Approximate values from a learned model for possibly hypothetical materials

Calculations on Ni4GeAs3 (Imm2, orthorhombic) with ML-r2SCAN yield a plasma frequency of 4.95 eV.

Calculations on Li6Ca2SnTe3S3 (P21/m, monoclinic) with ML-r2SCAN yield a mean electron effective mass of 0.50 electron masses.

Calculations on a neutral tin vacancy (V_Sn) in Rb2SnO2 (P212121, orthorhombic) (Sn-rich chemical potentials) with ML-r²SCAN+rVV10 yield a formation energy of 3.60 eV.

Calculations on mercury-site lanthanum (La_Hg) in HgAu2Se2 (C2/m, monoclinic) with ML-r²SCAN+rVV10 with HSE06 band edges (remark: further charges may be stable) yield a transition level above valence band (+1/0) of 1.49 eV.

Calculations on the Ti_Na + Na_Ti antisite pair in sodium tetratitanate (Na2Ti4O9) (P-42m, tetragonal) (charge: 0) with ML-r2SCAN yield an energy to exchange two nearby atoms of 2.29 eV.

With ML-r2SCAN, we obtain for the interface between crystalline AlTa and a-HfSiO4 (remark: a learned potential made the glass) a unrelaxed work of separation of 1.83 J/m².

Calculations on Bi2InTe3 (P2/m, monoclinic) with ML-r²SCAN+rVV10 yield an estimated band gap of 0.00 eV.

With ML-r2SCAN, we obtain for SrCaTi2N4 (P4mm, tetragonal) a hole mass of 0.75 m_e.

Calculations on a two-layer HfGeTe4 slab with ML-r²SCAN+rVV10 (remark: this method failed a lab check) yield a work of separation of 0.345 J/m².

Calculations on Sr2BiGaS5 (Cmc21) with ML-r²SCAN+rVV10 yield a mean electron effective mass of 0.42 electron masses.

Calculations on the (011) surface of Li5ScS4 (Pmmn) with ML-r2SCAN yield an ionization potential of 5.51 eV.

Calculations on La6P2Sb3Se (C2/m, monoclinic) with ML-r²SCAN+rVV10 yield a plasma frequency of 2.65 eV.

Calculations on the (001) surface of AgTaO3 (Cmcm) with ML-r2SCAN yield an ionization potential of 5.93 eV.

With ML-r2SCAN, we obtain for Ga2AsP (001) covered by YPt2 an interface energy of 0.33 J/m².

Calculations on AgGaGeSe4 (I-4, tetragonal) with ML-r²SCAN+rVV10 yield a mean lattice thermal conductivity with one isotope of each element at 300 K by the Boltzmann equation in r2SCAN of 2.28 W/(m K).

With ML-r2SCAN, we obtain for Ge8Ir3PtO24 (P-6) a shear modulus of 60 GPa.